Predictions of a model fitted to DFT for real and hypothetical materials.

According to ML-r2SCAN+rVV10, a neutral Al vacancy (V(Al)) in MgAl4SiP6 [C222] (Al-rich) has an E_form of 5.2 eV. According to ML-r2SCAN+rVV10, a neutral Br vacancy (V(Br)) in RbNbSBr4 [P4/n] (Br-rich) has an E_form of 2.3 eV. At the ML-r²SCAN level, Cd in Pt at 450 K shows an intergranular segregation free energy of -0.2 eV. At the ML-r2SCAN+rVV10 level, cubic ZnS(110)/trigonal CaMg2Bi2(0001) (remark: this method failed a lab check) shows a work of separation W_sep of 0.5 J m⁻².